Crystal	Symmetry	Functional	Result
NiCoSb4O12	P1, #1	ML-r²SCAN+U and HSE06	largest squared electromechanical coupling coefficient for thickness vibration 0.06 %
LaAl3CuSnRh3	Cm, #8	ML-r²SCAN	imaginary dielectric function ε2(633 nm) 16.2
neodymium cobalt silicide (Nd2CoSi2)	C2/m, #12	ML-r²SCAN	DOS at EF 0.551 per eV per atom
yttrium rhodium silicide (Y2RhSi)	P21212, #18	ML-r²SCAN	highest plasma frequency ωp in any direction 2.44 eV